Zn-Ga-Ni-Sn compound Zn4GaNiSn2 (space group I4mm) by ML-r2SCAN -> real part of the relative permittivity at 633 nm -18